Note: every value here is a machine-learned estimate of the named method's result; none was calculated or measured. Some random noise has been added.

The estimated HSE06 hybrid DFT value of the complex binding energy (energy released on pairing) for neutral defects for C on the Te site paired with Cl on the Te site in cubic ZnTe is 2.0 eV.
Within the estimated HSE06 hybrid DFT approximation, the binding energy (positive if they attract) (between neutral defects) for a defect pair of interstitial Pd and interstitial W (Pd_i–W_i) in hexagonal lanthanum sesquioxide takes the value about 0.84 eV.
Property: binding energy (positive if they attract) (between neutral defects); system: the (Fe_i + Ru_i) complex in cubic zinc telluride; estimated HSE06 hybrid DFT value: 1.9 eV.
Note on a pair made of a Cu dopant on a Zr site and a Ru dopant on a Si site (Cu_Zr–Ru_Si) in zirconium(IV) silicate (#141): binding energy for neutral pair from neutral constituents (> 0 is attractive) with estimated HSE06 hybrid DFT is 2.32 eV.
Estimated HSE06 hybrid DFT binding energy (positive if they attract) (between neutral defects) for the Ta-Hf pair (Ta_Zn–Hf_i) in ZnTe (zinc telluride): 1.7 eV.
For reference, the estimated HSE06 hybrid DFT E<sub>bind</sub> (positive = bound) for neutral defects for the Ni<sub>La</sub>–Va<sub>La</sub> complex in rhombohedral LaAlO<sub>3</sub> (R-3c) is about -0.4 eV.
This section concerns an interstitial silver atom next to an interstitial sodium atom (Ag_{i}–Na_{i}) in 2H-tungsten(IV) selenide, whose E_bind (neutral pair from neutral constituents, positive if bound) in estimated HSE06 hybrid DFT is 1.2 eV.
The estimated HSE06 hybrid DFT result for the pair binding energy for neutral pair from neutral constituents (positive if bound) of a Cd substitutional on Ga complexed with a Mg substitutional on Ga in zincblende GaP is 0.5 eV.
The table lists the estimated HSE06 hybrid DFT pairing energy (neutral defects, positive = bound) for Sb_In-O_P in zinc-blende indium monophosphide (#216) as 1.4 eV.
The value we adopt for the estimated HSE06 hybrid DFT binding energy Eb (positive if bound) for neutral defects of a substitutional H impurity at the C site adjacent to an interstitial Sc atom (H_{C}–Scᵢ) in 4H-silicon carbide is 4.1 eV.
The estimated HSE06 hybrid DFT value of the binding energy (neutral defects, energy released on pairing) for the S_{N}–Si_{B} center in hexagonal boron nitride is 2.5 eV.
The estimated HSE06 hybrid DFT result for the association energy for neutral pair from neutral constituents (isolated defects minus complex) of a Cl-for-N substitution adjacent to Li in an interstitial position in boron nitride (#216) is 0.45 eV.
